A fitted model's guesses for materials that may not exist

Within ML-r2SCAN+rVV10, Br2Se3Zn4 [#119] is found to have an enthalpy of formation of -0.85 eV/atom.